Estimated by a model fitted to DFT

At the ML-predicted DFT (r2SCAN) level, Ge-vacancy-assisted migration of Ge-site Sr in Ge (4- charge state) shows a migration barrier of 2.28 eV.
At the ML-estimated hybrid DFT (HSE06) level, Si-vacancy-assisted migration of Si-site Ga in Si (1+ charge state) shows a migration barrier of 1.61 eV.
At the ML-predicted hybrid DFT (HSE06) level, Na on Hf's site next to Te on O's site in HfZrO4 [Pc] (an ordered alloy) (remark: shallow levels aren't counted) shows an ε(+/3+) − Ev of 1.53 eV.
According to surrogate hybrid DFT (HSE06), the complex formed by a substitutional C impurity at the Mg site and a substitutional Ti impurity at the Mg site in magnesium oxide MgO (remark: shallow levels aren't counted) has an ε(3+/4+) − Ev of 2.44 eV.
At the surrogate DFT (r2SCAN) level, C-vacancy-assisted migration of C-site I in 3C-SiC (1+ charge state) shows a migration barrier of 5.47 eV.
According to estimated hybrid DFT (HSE06), the complex formed by a substitutional Al impurity at the Ga site and a substitutional La impurity at the Ga site in CuAu-I ordered InGaAs2 (modeled as an ordered alloy) has a binding energy for n-type limit, EF = Ec (energy cost of separating the pair) of 0.02 eV.
At the ML-hybrid DFT (HSE06) level, the complex formed by a substitutional Li impurity at the Zr site and a substitutional Y impurity at the Zr site in monoclinic ZrO2 [P21/c] (remark: shallow levels aren't counted) shows an Ec − ε(4−/2−) of 3.15 eV.
According to ML-estimated hybrid DFT (HSE06), Re on B's site next to interstitial Cr in cubic BAs [F-43m] (remark: shallow levels aren't counted) has an ε(+/2+) − Ev of 0.63 eV.
According to surrogate hybrid DFT (HSE06), the complex formed by a substitutional Sc impurity at the Sn site and F at an interstitial site in rutile SnO2 (remark: shallow levels aren't counted) has an ε(2−/−) − Ev of 1.72 eV.
According to ML-estimated hybrid DFT (HSE06), the complex formed by a substitutional C impurity at the Ga site and a substitutional Mg impurity at the Ga site in gallium arsenide GaAs has a binding energy for C_Ga^+ + Mg_Ga^- ⇌ (C_Ga-Mg_Ga)^0 (energy cost of separating the pair) of 0.52 eV.
According to surrogate hybrid DFT (HSE06), Cd on Al's site next to Cd on Al's site in zinc-blende AlAs [F-43m] has a binding energy for neutral defects (energy cost of separating the pair) of -0.05 eV.
At the ML-estimated hybrid DFT (HSE06) level, the complex formed by a substitutional Ga impurity at the Al site and H at an interstitial site in aluminum nitride AlN shows a binding energy for neutral defects (energy cost of separating the pair) of -0.02 eV.
At the ML-estimated hybrid DFT (HSE06) level, the complex formed by a substitutional As impurity at the Ga site and Na at an interstitial site in gallium phosphide GaP (remark: shallow levels aren't counted) shows an ε(−/+) − Ev of 2.19 eV.
According to ML-predicted hybrid DFT (HSE06), the complex formed by a substitutional Lu impurity at the Al site and an Al-site vacancy in alpha-Al2O3 [R-3c] has a binding energy for Lu_Al^0 + V_Al^0 ⇌ (Lu_Al-V_Al)^0 (energy cost of separating the pair) of 0.84 eV.
At the ML-estimated hybrid DFT (HSE06) level, the complex formed by a substitutional Zn impurity at the Ga site and C at an interstitial site in gallium antimonide GaSb shows a binding energy for Zn_Ga^- + C_i^2+ ⇌ (Zn_Ga-C_i)^+ (energy cost of separating the pair) of 0.79 eV.
At the estimated hybrid DFT (HSE06) level, the complex formed by K at an interstitial site and an O self-interstitial in α-quartz SiO2 (remark: shallow levels aren't counted) shows an ε(0/+) − Ev of 2.78 eV.
At the ML-predicted hybrid DFT (HSE06) level, the complex formed by a substitutional Nb impurity at the Ga site and a substitutional Sc impurity at the Ga site in gallium nitride GaN shows a binding energy for Nb_Ga^0 + Sc_Ga^0 ⇌ (Nb_Ga-Sc_Ga)^0 (energy cost of separating the pair) of 0.22 eV.
At the surrogate hybrid DFT (HSE06) level, Hf on Y's site next to interstitial Cl in cubic Y2O3 [Ia-3] shows a binding energy for Hf_Y^- + Cl_i^- ⇌ (Hf_Y-Cl_i)^2- (energy cost of separating the pair) of 0.24 eV.
According to ML-estimated hybrid DFT (HSE06), Ge on La's site next to interstitial Cl in rhombohedral LaAlO3 [R-3c] has a binding energy for Ge_La^+ + Cl_i^2+ ⇌ (Ge_La-Cl_i)^3+ (energy cost of separating the pair) of 0.67 eV.
According to surrogate hybrid DFT (HSE06), C hopping between interstitial positions in zinc selenide ZnSe (2- charge state) has a migration barrier of 1.17 eV.
According to ML-estimated hybrid DFT (HSE06), Hf on Si's site next to Te on N's site in β-Si3N4 [P63/m] has a binding energy for Hf_Si^- + Te_N^+ ⇌ (Hf_Si-Te_N)^0 (energy cost of separating the pair) of 1.41 eV.
At the ML-hybrid DFT (HSE06) level, the complex formed by a substitutional Ti impurity at the Ge site and Cr at an interstitial site in quartz-type GeO2 shows a binding energy for EF = Ev + Eg/2 (energy cost of separating the pair) of 0.3 eV.
At the surrogate hybrid DFT (HSE06) level, As on In's site next to Mg on In's site in zinc-blende InP [F-43m] shows a binding energy for n-type limit, EF = Ec (energy cost of separating the pair) of 0.12 eV.
According to ML-estimated hybrid DFT (HSE06), Ga on Si's site next to Na on Hf's site in HfSiO4 [I41/amd] has a binding energy for Ga_Si^- + Na_Hf^2- ⇌ (Ga_Si-Na_Hf)^3- (energy cost of separating the pair) of -0.22 eV.
According to ML-hybrid DFT (HSE06), the complex formed by a substitutional B impurity at the Mo site and Cu at an interstitial site in 2H-MoS2 [P63/mmc] has a binding energy for EF = Ev + Eg/2 (energy cost of separating the pair) of 1.6 eV.
At the ML-predicted hybrid DFT (HSE06) level, O-vacancy-assisted migration of O-site As in monoclinic HfO2 (1+ charge state) shows a migration barrier of 2.96 eV.
At the surrogate hybrid DFT (HSE06) level, the complex formed by a substitutional Hf impurity at the Sn site and a substitutional Hf impurity at the Sn site in α-SnO [P4/nmm] shows a binding energy for neutral defects (energy cost of separating the pair) of 0.11 eV.
At the ML-estimated DFT (r2SCAN) level, B migration by the vacancy mechanism in Sc2O3 [Ia-3] (bixbyite, on Sc's site, paired with a vacancy of Sc, charge -3) shows a migration barrier of 2.06 eV.
According to ML-estimated hybrid DFT (HSE06), Sc on W's site next to Zn on W's site in 2H-WSe2 [P63/mmc] (remark: shallow levels aren't counted) has an ε(3−/2−) − Ev of 1.22 eV.
At the surrogate DFT (r2SCAN) level, B migration by the interstitial mechanism in C [Fd-3m] (diamond-cubic, charge 0) shows a migration barrier of 1.39 eV.
At the ML-hybrid DFT (HSE06) level, Li on Be's site next to Ta on Be's site in wurtzite BeO [P63mc] shows a binding energy for Li_Be^- + Ta_Be^- ⇌ (Li_Be-Ta_Be)^2- (energy cost of separating the pair) of -0.2 eV.
At the ML-predicted DFT (r2SCAN) level, Pt migration by the interstitial mechanism in CaF2 [Fm-3m] (fluorite-type, charge 0) shows a migration barrier of 1.28 eV.